compound & symmetry & case & functional & occupied surface-state energy relative to the VBM [eV] \\
\hline
Ca$_{4}$ZnO$_{5}$ & C2/m & (201) surface & ML-r2SCAN meta-GGA & 0.21 \\
BaMn$_{2}$O$_{4}$ & Pbcm & (100) surface & ML-r2SCAN meta-GGA & 0.19 \\
Ga$_{2}$Mo$_{3}$O$_{12}$ & Pbcn & (100) surface & ML-r2SCAN meta-GGA & 0.33 \\
SrHfO$_{3}$ & I4/mcm & (111) surface & ML-r2SCAN meta-GGA & 0.32 \\
KDyFeWSe$_{6}$ & P2$_{1}$ & (100) surface & ML-r²SCAN+U & 0.16 \\
SrPr$_{2}$O$_{4}$ & Pnma & (001) surface & ML-r2SCAN meta-GGA & 0.17 \\
Ba4Ca2Ti6Sn3O24 & I4/mcm & (211) surface & ML-r²SCAN+U & 0.36 \\
Rb$_{2}$SnCl$_{6}$ & P2$_{1}$/c & (010) surface & ML-r²SCAN+rVV10 & 0.19 \\